# Values estimated by a neural network for possibly hypothetical materials

1. TiAl(001) (P4/mmm) deposited on CdSe(100) (F-43m): ML-r2SCAN+rVV10 with HSE06 band edges (remark: this method failed a lab check) ΦBn 0.12 eV
2. Pd₁₃Te₃(100) (Fd-3m) deposited on ZrO₂(001) (P4₂/nmc): ML-r2SCAN+rVV10 with HSE06 band edges (remark: this method failed a lab check) ΦBn 1.52 eV
3. Pd₄Se(001) (P-42₁c) deposited on ZrO₂(001) (P4₂/nmc): ML-r2SCAN+rVV10 with HSE06 band edges (remark: this method failed a lab check) ΦBn 1.59 eV
4. PrMg₂(100) (Fd-3m) deposited on Mg₂PN₃(100) (Cmc2₁): ML-r2SCAN+rVV10 with HSE06 band edges (remark: this method failed a lab check; 4f levels left out) ΦBn 2.66 eV